Machine-learning estimates, not calculations

Q: What does ML-predicted HSE06 give for the first-neighbour pair formed by P occupying one Si site and an interstitial Cu atom in zinc-blende SiGe (an ordered alloy) (remark: shallow levels aren't counted)?
A: The +2/0 thermodynamic level (from VBM) is 0.56 eV.

Task: estimate the surrogate r2SCAN result for mobile interstitial Cd, q = 0 in Al2O3 (R-3c) (corundum).
Answer: diffusion barrier 1.36 eV

Q: What does ML-estimated r2SCAN give for Sn_i, q = +2 in CdTe (F-43m) (zinc-blende)?
A: The kinetic barrier to long-range diffusion is 0.95 eV.

Q: What does ML-predicted HSE06 give for the Cr_i defect and the Te_Si substitutional defect on neighbouring sites in silicon?
A: The binding energy (positive if they attract) (Te_Si(0) + Cr_i(+1) → Te_Si–Cr_i(+1)) is 0.71 eV.

Q: What does estimated HSE06 give for K on Zr's site next to W on Zr's site in monoclinic ZrO2 (P21/c) (remark: shallow levels aren't counted)?
A: The transition level above valence band (+2/+1) is 0.67 eV.

Task: estimate the surrogate r2SCAN result for the +3 state of As(i) in YF3 (orthorhombic).
Answer: migration barrier 1.72 eV

Q: What does ML-predicted HSE06 give for Ba at a Si site paired with Ga in place of one N atom in beta-Si3N4 (P63/m) (remark: shallow levels aren't counted)?
A: The (+3/+2) level measured from the valence band maximum is 0.72 eV.

Q: What does estimated HSE06 give for a complex of a single Ni interstitial and O at a site normally held by N at nearest-neighbour separation in sinoite (Si2N2O)?
A: The reaction energy gain for O_N(-1) + Ni_i(0) → O_N–Ni_i(-1) is 1.34 eV.

Q: What does surrogate HSE06 give for a complex of Cl substituting for C and a K atom at an interstitial site in 4H-SiC (remark: shallow levels aren't counted)?
A: The depth of the +3/+2 level below the CBM is 1.66 eV.

Task: estimate the ML-HSE06 result for Li substituting for Ga adjacent to Ge occupying one Ga site in zinc-blende GaAs.
Answer: binding energy (positive if they attract) (Ge_Ga(+1) + Li_Ga(-1) → Ge_Ga–Li_Ga(0)) 0.38 eV

Task: estimate the ML-predicted HSE06 result for Ca occupying one La site directly beside a single O vacancy in hexagonal La2O3.
Answer: pair binding energy at total charge +1 0.52 eV

Q: What does surrogate HSE06 give for a C-for-O substitution paired with vanadium in an interstitial position in quartz (silicon dioxide) (#154)?
A: The complex binding energy (EF at the VBM, positive means attraction) is -1.59 eV.

Task: estimate the ML-estimated HSE06 result for lutetium at a zinc site next to the zinc vacancy in wurtzite ZnO (P63mc) (remark: shallow levels aren't counted).
Answer: transition level above valence band (+1/0) 0.31 eV

Task: estimate the surrogate HSE06 result for La replacing a Hf atom beside C in place of one Zr atom in HfZrO4 (Pc) (an ordered alloy).
Answer: energy gain upon C_Zr(+1) + La_Hf(-1) → C_Zr–La_Hf(0) 1.09 eV

Task: estimate the estimated HSE06 result for migration of interstitial Mo in Sc2O3 (Ia-3) (bixbyite, charge +2).
Answer: rate-limiting migration barrier 2.19 eV

Task: estimate the surrogate HSE06 result for Mg on the Ga sublattice and Sc occupying one Ga site side by side in β-Ga2O3 (remark: shallow levels aren't counted).
Answer: E(0/-1) − E_VBM 0.81 eV